# Neural-network predictions for materials that may not exist (not first-principles results)

[ML-r²SCAN+rVV10] Pb₃GeSe₄ [I4/mmm]: predicted energy gap = 0.18 eV
[ML-r²SCAN] Ca₂In/indium arsenide (110) interface: specific interfacial energy = -1.16 J/m^2
[an ML model of a dielectric-dependent hybrid+SOC] β-(Al₀.₆₂₅Ga₀.₃₇₅)₂O₃/β-Al₀.₇₅In₀.₅Ga₀.₇₅O₃ heterojunction grown on β-Al₀.₇₅In₀.₅Ga₀.₇₅O₃(010) (remark: this method failed a lab check): band offset CBM(second layer) − CBM(first layer) = -1.18 eV
[ML-r²SCAN] interface between largely disordered HfSr and a-Al₂O₃, interfacial oxygen 4.5 nm⁻² (remark: a learned potential made the glass; this method failed a lab check): effective work function of the metal on the dielectric = 3.08 eV
[ML-r²SCAN] YPt₂N [P6₂22]: mean linear CTE at room temperature = 8.2 ×10⁻⁶ K⁻¹
[ML-r²SCAN+rVV10 with HSE06 band edges] CsCl-type SmRh(100) on a rhombohedral MgAl₂Se₄(0001) substrate (remark: this method failed a lab check; 4f levels left out): barrier height Φ_Bn = 0.27 eV
[ML-r²SCAN with HSE06's shift] a-B–Ca–O–N (35.7 at.% B, 10.1 at.% Ca, 35.2 at.% O and 19 at.% N) (remark: a learned potential made the glass; this method failed a lab check): predicted optical band gap E_g from the Tauc plot = 5.20 eV
[ML-r²SCAN+rVV10] tetragonal Ti₅Se₄(100)/cubic ScPt₃(100) interface (remark: this method failed a lab check): W_sep = 2.17 J/m^2
[ML-r²SCAN+rVV10] PdBi₂–1L phosphorene interface: rigid work of separation = 0.42 J/m^2
[ML-rev-vdW-DF2] Rb₆PdGe₂S₈ [C2/m]: predicted energy gap = 1.62 eV
[ML-r²SCAN+rVV10] Sb₂O₂(TeO₄) [P2₁2₁2] (remark: without LO-TO splitting): maximum zone-center phonon frequency (no LO-TO splitting) = 834 1/cm
[ML-r²SCAN+rVV10] CaBi2Se4 [I4/mmm]: formation energy = -0.91 eV/atom